Formula & Functional & Remark & Density [g/cm³] \\
\hline
melt-quenched amorphous Ta$_{20.4}$Ti$_{6.9}$Te$_{2.7}$O$_{70.1}$ & ML-r2SCAN+rVV10 & a learned potential made the glass & 6.71 \\
amorphous La69Te31 oxynitride with 31% N & ML-r2SCAN+rVV10 & a learned potential made the glass & 6.00 \\
amorphous Ge15Te72Se13 & ML-r2SCAN+rVV10 & a learned potential made the glass & 5.34 \\
amorphous Ge21Te57Se22 & ML-r2SCAN+rVV10 & a learned potential made the glass & 5.11 \\
melt-quenched amorphous Al$_{29.2}$W$_{3.7}$Zr$_{2.6}$Sn$_{1.5}$O$_{63}$ & ML-r2SCAN+rVV10 & a learned potential made the glass & 4.16 \\
melt-quenched amorphous GeTeSe (atomic ratio Ge:Te:Se = 20:57:23) & ML-r2SCAN+rVV10 & a learned potential made the glass & 5.10 \\
amorphous Si83Al13Ca4 oxide & ML-r2SCAN+rVV10 & a learned potential made the glass & 2.30 \\
amorphous Si69Nb31 oxide & ML-r2SCAN+rVV10 & a learned potential made the glass & 2.82 \\
amorphous Si68P25Al7 oxide & ML-r2SCAN+rVV10 & a learned potential made the glass & 2.30 \\
melt-quenched amorphous TaCoN (atomic ratio Ta:Co:N = 56:23:21) & ML-DFT-r2SCAN & a learned potential made the glass & 14.22 \\
melt-quenched amorphous La$_{23.9}$Si$_{6.4}$Hf$_{4.2}$Al$_{3.4}$O$_{62.1}$ & ML-r2SCAN+rVV10 & a learned potential made the glass & 5.88 \\
melt-quenched amorphous MoZrN (atomic ratio Mo:Zr:N = 44:42:14) & ML-DFT-r2SCAN & a learned potential made the glass & 7.85 \\
melt-quenched amorphous Si–Al–B–O–N (18.5 at.% Si, 15.3 at.% Al, 6.4 at.% B, 40 at.% O and 19.7 at.% N) & ML-r2SCAN+rVV10 & a learned potential made the glass & 2.71 \\
melt-quenched amorphous GeTeSe (atomic ratio Ge:Te:Se = 41:33:26) & ML-r2SCAN+rVV10 & a learned potential made the glass & 5.05 \\
amorphous Al56Si34Ti10 oxynitride with 25% N & ML-r2SCAN+rVV10 & a learned potential made the glass & 3.06 \\
melt-quenched amorphous NbTeS (atomic ratio Nb:Te:S = 32:14:54) & ML-r2SCAN+rVV10 & a learned potential made the glass & 4.48 \\
melt-quenched amorphous W$_{23.4}$Ba$_{3.2}$O$_{73.4}$ & ML-r2SCAN+rVV10 & a learned potential made the glass & 5.51 \\
melt-quenched amorphous GeTeSe (atomic ratio Ge:Te:Se = 34:8:58) & ML-r2SCAN+rVV10 & a learned potential made the glass & 4.35 \\
melt-quenched amorphous GeTeS (atomic ratio Ge:Te:S = 11:39:50) & ML-r2SCAN+rVV10 & a learned potential made the glass & 4.00 \\
melt-quenched amorphous Si$_{20.8}$Al$_8$Zr$_{5.9}$O$_{65.3}$ & ML-r2SCAN+rVV10 & a learned potential made the glass & 2.86 \\
melt-quenched amorphous La–Mg–Y–O–N (27.3 at.% La, 9.8 at.% Mg, 7.6 at.% Y, 41.5 at.% O and 13.8 at.% N) & ML-r2SCAN+rVV10 & a learned potential made the glass & 5.55 \\
melt-quenched amorphous Si$_{20.9}$Y$_{7.8}$P$_{5.1}$O$_{66.2}$ & ML-r2SCAN+rVV10 & a learned potential made the glass & 2.97 \\
melt-quenched amorphous SiTeSe (atomic ratio Si:Te:Se = 20:39:41) & ML-r2SCAN+rVV10 & a learned potential made the glass & 4.31 \\
amorphous Hf51Li33Al16 oxide & ML-r2SCAN+rVV10 & a learned potential made the glass & 6.99 \\